ML-r2SCAN+rVV10 predicts that Bi2Mn2Ca(001) (I4/mmm) (from the bulk band edges) has an ionization potential of 2.87 eV.

ML-HSE06 gives the (001) surface of Er2Pt(SO4)2(IrO3)2 (P-1) (from the bulk band edges) (remark: 4f levels left out) an ionization potential of 7.14 eV.